Machine-learning estimates, not calculations

TiB2(0001) on FeNi(001) by ML-r2SCAN+rVV10 -> work of separation 6.26 J/m²
quartz-structured SiO2(0001)/Sr(111) interface by ML-r2SCAN+rVV10 (remark: this method failed a lab check: a work of adhesion's change between two substrates) -> work of separation 0.35 J/m²
WSe2(0001) on GaAs(100) by ML-r2SCAN+rVV10 -> work of separation 0.34 J/m²
Au(100) on ZrRh3(110) by ML-r2SCAN+rVV10 -> work of separation 3.53 J/m²
P6/mmm LaCu2(0001) on Pnma Ni3B(010) by ML-r2SCAN+rVV10 -> work of separation 3.86 J/m²
FeAs2(001) on CaNb2O4(010) by ML-r2SCAN+rVV10 -> work of separation 1.39 J/m²
LiPd(0001) on rhombohedral Ga2O3(0001) by ML-r2SCAN+rVV10 (remark: this method failed a lab check: work of separation) -> work of separation 2.67 J/m²
6H SiC(0001)B on MgBe2N2(0001) by ML-r2SCAN+rVV10 -> work of separation 2.55 J/m²
TaSi2(0001) on FeSn(0001) by ML-r2SCAN+rVV10 -> work of separation 4.16 J/m²
Ti5Te4(100) on Ti3Al(0001) by ML-r2SCAN+rVV10 -> work of separation 1.54 J/m²
P-3m1 TiSe2(0001) on R-3m SmSI(0001) by ML-r2SCAN+rVV10 (remark: this method failed a lab check: work of separation) -> work of separation 0.16 J/m²
CoSi(100) on PbS(100) by ML-r2SCAN+rVV10 (remark: this method failed a lab check: work of separation) -> work of separation 1.46 J/m²